Surrogate-model predictions (not first-principles results):

Compound & Space group & Functional & −Re(ε)/Im(ε) at a wavelength of 633 nm \\
\hline
TaAu10 & Fd-3m & ML-r2SCAN & 0.60 \\
hexagonal SrHfS2 & P6_3/mmc & ML-r2SCAN & 0.23 \\
monoclinic Sr3Ni2Sn4 & C2/m & ML-r2SCAN & 0.05 \\
Y6Ti21Fe13Pt3 & P1 & ML-r2SCAN & 0.01 \\
hexagonal Hf6ZnAu2 & P-6 & ML-r2SCAN & 0.05 \\
hexagonal Y3Rh2TaZn3 & P-62m & ML-r2SCAN & 0.15 \\
tetragonal Ba4NiZn3 & P4/mmm & ML-r2SCAN & 0.28 \\
CaCu5In & R-3m & ML-r2SCAN & 1.21 \\
LaMg7Bi5 & Pm-3 & ML-r2SCAN & 0.03 \\
rhombohedral La6Ag5Au & R3m & ML-r2SCAN & 0.33 \\
orthorhombic Sc2Zn3Si & Pmc2_1 & ML-r2SCAN & 0.04 \\
tetragonal Sc3Al & I4/mmm & ML-r2SCAN & 0.21 \\
rhombohedral Sr2SiAs & R-3m & ML-r2SCAN+rVV10 & 0.01 \\
Y2ZrGa15Pd18 & Cmmm & ML-r2SCAN & 0.32 \\
cubic RhIrCuSi & F-43m & ML-r2SCAN & 0.06 \\
orthorhombic MgZnAg & Imma & ML-r2SCAN & 0.95 \\
CaMg4FeIr3 & P21/m & ML-r2SCAN & 0.07 \\
NiAg3 & P63/mmc & ML-r2SCAN & 0.63 \\
tetragonal Sc5Ni4Al & P4/mmm & ML-r2SCAN & 0.03 \\
hexagonal Zr6GaBi2 & P-62m & ML-r2SCAN & 0.17 \\
tetragonal Ba2Au2In & P4/mbm & ML-r2SCAN & 0.39 \\
tetragonal SrAu4Al2 & I4/mmm & ML-r2SCAN & 0.46 \\
tetragonal BaIn2Si2 & I4/mmm & ML-r2SCAN & 0.02 \\
trigonal LaLu3GaPt5 & P-3m1 & ML-r2SCAN+rVV10 & 0.40 \\